Surrogate-model predictions

ML-estimated r2SCAN+rVV10 predicts that Cs2HgO2(110)/Li2PdO2(001) has an interface separation energy of 0.8 J m-2.
ML-estimated r2SCAN+rVV10 predicts that Pt(100)/KHoS2(10-14) (remark: this method failed a lab check: work of separation) has an interface separation energy of 1.82 J m-2.
ML-estimated r2SCAN+rVV10 gives TiAl(101)/InF3(0001) (remark: this method failed a lab check: work of separation) an interface separation energy of 2.28 J m-2.
ML-estimated r2SCAN+rVV10 predicts that CoSi2(110)/Hf5Te4(100) has an interface separation energy of 1.56 J m-2.
ML-estimated r2SCAN+rVV10 predicts that YCu5(0001)/VNi3(112) has an interface separation energy of 4.17 J m-2.
ML-estimated r2SCAN+rVV10 predicts that Au(001) deposited on C54-type TiSi2(001) (remark: this method has passed no lab check, and failed one on pairs that react) has a work of interfacial separation per unit area of 2.72 J m-2.
ML-estimated r2SCAN+rVV10 predicts that TiTe2(0001)/Pd(111) has an interface separation energy of 1.68 J m-2.
ML-estimated r2SCAN+rVV10 gives YAg(110)/Ag(110) an interface separation energy of 2.31 J m-2.
ML-estimated r2SCAN+rVV10 predicts that K(110) deposited on ZrC(110) (remark: this method has passed no lab check, and failed one on pairs that react) has a work of interfacial separation per unit area of 0.97 J m-2.
ML-estimated r2SCAN+rVV10 predicts that Be(10-10)/LaOS(110) (remark: this method failed a lab check: work of separation) has an interface separation energy of 1.01 J m-2.
ML-estimated r2SCAN+rVV10 gives I4/mcm Mo5Si3(110) on Fm-3m CdO(100) (remark: this method failed a lab check: work of separation) an interface separation energy of 2.41 J m-2.
ML-estimated r2SCAN+rVV10 gives P-6m2 MoP(0001) on Pm-3n Nb3Sn(111) an interface separation energy of 4.38 J m-2.
ML-estimated r2SCAN+rVV10 gives Ni(111) deposited on Ca-terminated CaZrO3(010) (remark: this method failed a lab check: a work of adhesion's change between two substrates) a work of interfacial separation per unit area of 1.42 J m-2.
ML-estimated r2SCAN+rVV10 predicts that TmAu(111)/Al(111) has an interface separation energy of 2.43 J m-2.
ML-estimated r2SCAN+rVV10 gives Pt2B(10-10)/Y2BiO2(001) an interface separation energy of 3.41 J m-2.
ML-estimated r2SCAN+rVV10 gives YbIn(110)/NiSi2(110) an interface separation energy of 2.38 J m-2.